Surrogate-model predictions

formula  method  remark  work of separation W_sep [J m-2]
hexagonal Pm (0001)/rhombohedral AgScO2 (0001) stack  ML-predicted r2SCAN+rVV10  this method failed a lab check: work of separation  3.17
monoclinic niobium ditelluride (20-1)/cubic indium antimonide (110) stack  ML-predicted r2SCAN+rVV10  this method failed a lab check: work of separation  0.3
hexagonal vanadium diboride (10-11)/hexagonal silicon nitride (10-10) stack  ML-predicted r2SCAN+rVV10  this method failed a lab check: work of separation  2.67
Fm-3m NiSi2(111) on P63/mmc Mo2GaC(0001)  ML-predicted r2SCAN+rVV10  -  4.23
Pm-3m ZrIr3(100) on I41/a BaWO4(001)  ML-predicted r2SCAN+rVV10  this method failed a lab check: work of separation  1.68
rhombohedral nickel carbide (10-14)/face-centered cubic palladium (111) stack  ML-predicted r2SCAN+rVV10  -  3.52
Cu3Au (111) coating on calcium tungstate (001) (scheelite type)  ML-predicted r2SCAN+rVV10  this method failed a lab check: a work of adhesion's change between two substrates  0.46
CsCl-type YAg (110)/4H-CdBr2 (0001) [4H polytype] stack  ML-predicted r2SCAN+rVV10  this method failed a lab check: work of separation  0.99
rhombohedral NaInS2 (10-11)/α-CaF2 (111) stack  ML-predicted r2SCAN+rVV10  -  0.38
rhombohedral KPrS2 (0001)/orthorhombic potassium aurate (011) stack  ML-predicted r2SCAN+rVV10  -  0.37
monoclinic CuAl (10-1)/cubic thorium dioxide (111) stack  ML-predicted r2SCAN+rVV10  this method failed a lab check: work of separation  1.13
tetragonal niobium phosphide (001)/tetragonal dihafnium silicide (211) stack  ML-predicted r2SCAN+rVV10  -  4.02
Pm-3m Sc3InN(100) on I4/mmm HfH2(112)  ML-predicted r2SCAN+rVV10  -  2.74
CuPd(110) on GaN(10−10) (wurtzite structure)  ML-predicted r2SCAN+rVV10  this method failed its lab check  2.18
tetragonal Sr3Ti2O7 (001)/orthorhombic palladium tetrafluoride (010) stack  ML-predicted r2SCAN+rVV10  -  1.61
cubic CoGa (110)/cubic Cu3Au (100) stack  ML-predicted r2SCAN+rVV10  -  3.32
F-43m TaRuSb(100) on F-43m InP(110)  ML-predicted r2SCAN+rVV10  -  1.79
silver (001) coating on yttrium tantalate (010) (M′-fergusonite type)  ML-predicted r2SCAN+rVV10  this method failed a lab check: a work of adhesion's change between two substrates  0.63
D03 LaMg3 (110)/silicon carbide (110) (F-43m) stack  ML-predicted r2SCAN+rVV10  this method failed a lab check: work of separation  2.78
orthorhombic platinum digermanide (010)/tetragonal barium calcium tungstate (110) stack  ML-predicted r2SCAN+rVV10  this method failed a lab check: work of separation  1.39
I4/m Ti5Se4(110) on P63/mmc Ta2AlC(0001)  ML-predicted r2SCAN+rVV10  -  2.43
Pm-3m CsHgF3(100) on Cmcm CsCuO(100)  ML-predicted r2SCAN+rVV10  -  1.06
D0a Cu3Al (100)/B3 beryllium telluride (110) stack  ML-predicted r2SCAN+rVV10  this method failed a lab check: work of separation  0.86
Pm-3m PrCd(110) on Fm-3m Au(100)  ML-predicted r2SCAN+rVV10  -  2.8